Estimated by a model fitted to DFT

formula, system, functional, result
InGaAs2, "interstitially diffusing Lu in the +1 charge state, ordered zinc-blende", ML-r2SCAN, migration energy 1.14 eV
rock-salt TiC, Zn_Ti bound to a nearest-neighbour Ti vacancy, estimated r2SCAN, migration barrier 4.85 eV